| Formula | Symmetry | Case | Method | Remark | Result |
|---|---|---|---|---|---|
| PbMn2Cl6 | P-31m | - | ML-r²SCAN+U+rVV10 | - | estimated bandgap 4.0 eV |
| Sn5P6Rh10N4 | Pmmn | - | ML-DFT-r2SCAN | - | estimated bandgap 0.0 eV |
| amorphous SiO2/HfO2 with an oxide layer of 75% V and 25% Sn | - | - | ML-DFT-r2SCAN | a learned potential made the glass; this method failed a lab check; the HfO2 is largely crystalline | ΔVth -0.18 V |
| P63/mmc NbSe2(0001) on I4/mmm Ca4Bi2O(001) | - | - | ML-r²SCAN+rVV10 | this method failed a lab check | ideal work of separation 0.7 J/m² |
| Tc8Pt | I4/mmm | (105) surface | ML-DFT-r2SCAN | - | work function φ 4.8 eV |
| Ga (010)/Hf-terminated orthorhombic perovskite-structured SrHfO3 (010) interface | - | - | ML-r²SCAN+rVV10 | this method failed a lab check | ideal work of separation 1.0 J/m² |
| AlNb2O2 | #6 | - | ML-DFT-r2SCAN | - | resistivity ρ at 300 K 46 μΩ-cm |
| Pd4Ge | Cmmm | (021) surface | ML-DFT-r2SCAN | - | work function φ 4.8 eV |